Rough figures, taken from calculations and perturbed at random

4H-SiC (P63mc), Si on C's site next to vanadium (V, which isn't a vacancy) on Si's site
functional: approximate HSE06
binding energy (positive if they attract) (Si_C(+1) + vanadium_Si(+1) → Si_C–vanadium_Si(+2)): 1.74 eV

α-SnO, In_Sn–In_Sn center
functional: approximate HSE06
binding energy (positive if they attract) (Fermi level at the conduction band's bottom): 0.01 eV

2H-WSe2 (P63/mmc, No. 194), V_W–V_W center
functional: approximate HSE06
remark: the host may rearrange around v_W–v_W(-1)
binding energy (positive if they attract) (v_W(-1) + v_W(0) → v_W–v_W(-1)): 2.72 eV

rhombohedral LaAlO3, Ca_La–Sr_La center
functional: approximate HSE06
binding energy (positive if they attract) (Ca_La(-1) + Sr_La(-1) → Ca_La–Sr_La(-2)): -0.54 eV

zinc-blende GaAs (F-43m, No. 216), Cu_Ga–In_Ga center
functional: approximate HSE06
binding energy (positive if they attract) (Cu_Ga(0) + In_Ga(0) → Cu_Ga–In_Ga(0)): 0.18 eV

monoclinic ZrO2 (P21/c), Ca on Zr's site next to Ga on Zr's site
functional: approximate HSE06
binding energy (positive if they attract) (Ca_Zr(-2) + Ga_Zr(-1) → Ca_Zr–Ga_Zr(-3)): 0.18 eV

alpha-quartz SiO2 (P3221), Al on Si's site next to S on O's site
functional: approximate HSE06
binding energy (positive if they attract) (Al_Si(0) + S_O(+1) → Al_Si–S_O(+1)): 1.88 eV

c-In2O3, Zn_In–F_i center
functional: approximate HSE06
remark: Zn_In–F_i can rearrange into a lower defect; F_i can rearrange into a lower defect
binding energy (positive if they attract) (Zn_In(-1) + F_i(-1) → Zn_In–F_i(-2)): -0.19 eV

monoclinic HfO2 (P21/c), F on O's site next to N on O's site
functional: approximate HSE06
binding energy (positive if they attract) (between neutral defects): 4.32 eV

hafnon (HfSiO4), N_O–N_O center
functional: approximate HSE06
binding energy (positive if they attract) (N_O(0) + N_O(+1) → N_O–N_O(+1)): 2.04 eV

wurtzite GaN (P63mc, No. 186), Mg_Ga–Zn_Ga center
functional: approximate HSE06
binding energy (positive if they attract) (Mg_Ga(-1) + Zn_Ga(0) → Mg_Ga–Zn_Ga(-1)): 0.21 eV

beta-Si3N4, Mg_Si–Ti_Si center
functional: approximate HSE06
binding energy (positive if they attract) (Mg_Si(-1) + Ti_Si(0) → Mg_Si–Ti_Si(-1)): 0.27 eV

diamond cubic Si (Fd-3m, No. 227), C_Si–Cr_i center
functional: approximate HSE06
binding energy (positive if they attract) (between neutral defects): 0.33 eV

α-Al2O3 (R-3c, No. 167), Ge_Al–Mg_Al center
functional: approximate HSE06
remark: some electrons of Ge_Al–Mg_Al(-4) may be the host's own; some electrons of Ge_Al(-3) may be the host's own
binding energy (positive if they attract) (Ge_Al(-3) + Mg_Al(-1) → Ge_Al–Mg_Al(-4)): -1.28 eV

β-Ga2O3, C_O–Zn_Ga center
functional: approximate HSE06
binding energy (positive if they attract) (between neutral defects): 1.74 eV

wurtzite ZnO (P63mc), Cl on O's site next to S on O's site
functional: approximate HSE06
binding energy (positive if they attract) (Fermi level at the conduction band's bottom): -0.37 eV